## PbThPa$_{2}$O$_{8}$ (#119)
ML-DFT (r2SCAN) results
heat of formation: -3.54 eV/atom

## Fm-3m NaBr(100) on F-43m GaP(100)
ML-r2SCAN+rVV10 results
remark: this method failed a lab check
work of separation: 0.41 J/m²

## Ir$_{20}$Fe$_{7}$(2$\bar{1}$$\bar{1}$3) surface (#148)
ML-r2SCAN+rVV10 results
workfunction: 5.35 eV

## Ta2Mn3Ir (R-3m)
ML-DFT (r2SCAN) results
incompressibility: 180 GPa

## MoNi$_{4}$/Si(001) Schottky contact, with Sc segregated at the interface
ML-r2SCAN with HSE06 band edges results
remark: this method failed a lab check
electron barrier height: 0.44 eV

## amorphous FeCoHfB (atomic ratio Fe:Co:Hf:B = 75:9:9:7)
ML-DFT (r2SCAN) results
remark: a learned potential made the glass
density: 8.68 g/cm3

## Sr$_{19}$Cu$_{2}$Sb$_{7}$P$_{21}$N$_{4}$ (#7)
ML-DFT (r2SCAN) results
κ$_{L}$ (avg., isotopically pure, 300 K, r2SCAN-BTE): 0.99 W m-1 K-1

## Mo$_{2}$N (#194)
ML-r2SCAN+rVV10 results
predicted VBM–CBM gap: 0.00 eV

## N$_{2}$OSe$_{2}$ (#12)
ML-hybrid DFT (HSE06) results
predicted VBM–CBM gap: 1.88 eV

## Ag$_{4}$CaRh$_{2}$Fe$_{4}$F$_{28}$ (#5)
ML-hybrid DFT (HSE06) results
predicted VBM–CBM gap: 1.08 eV

## Co(0001)/bismite-structured Bi$_{2}$O$_{3}$(010) interface
ML-r2SCAN+rVV10 with HSE06 band edges results
electron barrier height: 1.15 eV

## W(110)/In$_{2}$O$_{3}$(11$\bar{2}$0) (corundum type) interface
ML-r2SCAN+rVV10 results
remark: this method failed a lab check
work of separation: 3.25 J/m²

## Ga$_{3}$O$_{3}$N (#176)
ML-r2SCAN, quasi-harmonic to first order results
direction-averaged linear expansion coefficient α$_{L}$(300 K) computed with the r2SCAN functional: 2.1 ppm/°C

## stack of two ScSe$_{3}$ monolayers
ML-r2SCAN+rVV10 results
remark: this method failed a lab check
work of separation: 0.380 J/m²

## Zn$_{2}$Sn$_{3}$O$_{8}$ (#212)
ML-DFT (r2SCAN) results
incompressibility: 127 GPa

## Y$_{0.5}$Bi$_{0.5}$LuO$_{3}$/K$_{0.5}$Ag$_{0.5}$NbO$_{3}$ interface, pseudomorphic on EuGaO$_{3}$(001)
an ML model of a dielectric-dependent hybrid + spin-orbit coupling results
remark: this method failed a lab check
valence-band edge of the first layer above that of the second layer: 0.82 eV